## a-B26Fe64Pt10
ML-DFT (r2SCAN) results
remark: a learned potential made the glass
density: 8.84 g/cm³

## Ru(0001) coating on SrF2(110)
ML-r2SCAN+rVV10 with HSE06 band edges results
electron barrier: 3.93 eV